Machine-learning estimates, not calculations

- cubic diamond (C), substitutional In on the C site and the O_C substitutional defect on neighbouring sites: ML-HSE06 (remark: shallow levels aren't counted) transition level above valence band (+1/0) 1.4 eV